Values estimated by a neural network for known or invented materials (not calculations):

With ML-r2SCAN meta-GGA, we obtain for Cu4MgGa [#15] a lowest plasmon excitation energy of 13 eV. Calculations on Sr2MgIr4Zn4 [Cmcm] with ML-r2SCAN meta-GGA yield a predicted electronic band gap Eg with SOC included of 0.0 eV.